Neural-network predictions for real and hypothetical materials (not simulated directly):

Ag34S66 glass; ML-r²SCAN with HSE06's shift (remark: a learned potential made the glass; this method failed a lab check); estimated optical band gap (Tauc) 1.16 eV
LiCa2Ga2Ag5N2F9 (P4mm); ML-r2SCAN; ΔEf -2.04 eV per atom
Hf2Si(101)/AlInP2(100) [zincblende (110)] junction, fit 2; ML-r²SCAN+rVV10 (remark: this method failed a lab check); interfacial work of separation 2.20 J m-2
Ba3FeN3 (Cmcm); ML-r²SCAN, from the Fermi surface; average plasma frequency ωp 0.76 eV
Mg4Ag3Zn(01-15) surface (R-3m); ML-RPBE; RPBE-calculated chlorine adsorption energy ΔE_Cl* -1.65 eV
Na(NH3)2NH2 (C2221); ML-r²SCAN and r²SCAN+rVV10; static dielectric constant 5.10
β-Al1.25In0.25Ga0.5O3/β-Al0.5In0.25Ga1.25O3 on β-AlGaO3(010); an ML model of a dielectric-dependent hybrid with spin–orbit coupling (remark: this method failed a lab check); valence band offset (β-Al1.25In0.25Ga0.5O3 relative to β-Al0.5In0.25Ga1.25O3) -0.26 eV
WIr3 on ZnO(000-1); ML-r2SCAN; areal energy density of the interface 2.36 J m-2